Estimated by a model fitted to DFT

monoclinic HfO2, Fe interstitial with the Lu-on-Hf substitution as its nearest neighbour by surrogate HSE06 -> binding energy in the neutral charge state 3.56 eV
β-Ga2O3, interstitial Ni paired with an O_i interstitial by ML-HSE06 -> pair binding energy at total charge -1 1.5 eV